# Values estimated by a neural network for known or invented materials (not calculations)

Within ML-r²SCAN with hybrid band edges, amorphous La0.8Hf0.2O1.6 on GaAs (remark: a learned potential made the glass; this method failed a lab check) is found to have an electron barrier of 2.04 eV.
an a-Ca0.8Nb0.2O1.11N0.12 gate dielectric on gallium nitride was studied in ML-r²SCAN with hybrid band edges (remark: a learned potential made the glass; this method failed a lab check), where its electron barrier equals 1.18 eV.
Within ML-r²SCAN with hybrid band edges, amorphous Al0.7Ga0.3O0.91N0.39 on GaN (remark: a learned potential made the glass; this method failed a lab check) is found to have an electron barrier of 1.34 eV.
Within ML-r²SCAN with hybrid band edges, an a-Ti0.8Sm0.2O1.9 gate dielectric on SiGe (remark: a learned potential made the glass; this method failed a lab check; 4f levels left out) is found to have an electron barrier of 0.71 eV.
Within ML-r²SCAN with hybrid band edges, an a-Sr0.8Ga0.2O1.1 gate dielectric on 4H-SiC (remark: a learned potential made the glass; this method failed a lab check) is found to have an electron barrier of -0.42 eV.
an a-Y0.9Al0.1O1.5 gate dielectric on silicon was studied in ML-r²SCAN with hybrid band edges (remark: a learned potential made the glass; this method failed a lab check), where its electron barrier equals 1.74 eV.
Within ML-r²SCAN with hybrid band edges, an a-Sc2Si2O7 gate dielectric on Ge7Sn (remark: a learned potential made the glass; this method failed a lab check) is found to have an electron barrier of 3.76 eV.
an a-Nb0.6Ta0.4Te2.5 gate dielectric on 4H-SiC was studied in ML-r²SCAN with hybrid band edges (remark: a learned potential made the glass; this method failed a lab check), where its electron barrier equals 0.46 eV.
an a-B0.9Ga0.1O1.5 gate dielectric on InGaSb2 was studied in ML-r²SCAN with hybrid band edges (remark: a learned potential made the glass; this method failed a lab check), where its electron barrier equals 4.47 eV.
an a-Zr0.7La0.3O1.59N0.18 gate dielectric on silicon was studied in ML-r²SCAN with hybrid band edges (remark: a learned potential made the glass; this method failed a lab check), where its electron barrier equals 1.28 eV.
amorphous Pr0.9Ta0.1O1.6 on InGaSb2 was studied in ML-r²SCAN with hybrid band edges (remark: a learned potential made the glass; this method failed a lab check; 4f levels left out), where its electron barrier equals 2.81 eV.
an a-Lu0.9Mg0.1O1.05N0.26 gate dielectric on 4H-SiC was studied in ML-r²SCAN with hybrid band edges (remark: a learned potential made the glass; this method failed a lab check), where its electron barrier equals -0.21 eV.
Within ML-r²SCAN with hybrid band edges, an a-Ga0.9B0.1O1.5 gate dielectric on silicon (remark: a learned potential made the glass; this method failed a lab check) is found to have an electron barrier of -0.38 eV.
Within ML-r²SCAN with hybrid band edges, an a-Ga0.6Y0.4O0.91N0.39 gate dielectric on gallium nitride (remark: a learned potential made the glass; this method failed a lab check) is found to have an electron barrier of 0.59 eV.
Within ML-r²SCAN with hybrid band edges, an a-Hf0.5Y0.5Po1.27N0.32 gate dielectric on 1L-WSe2 (remark: a learned potential made the glass; this method failed a lab check) is found to have an electron barrier of 1.09 eV.
Within ML-r²SCAN with hybrid band edges, an a-Nd2Si2O7 gate dielectric on AlGaAs2 (remark: a learned potential made the glass; this method failed a lab check; 4f levels left out) is found to have an electron barrier of 1.89 eV.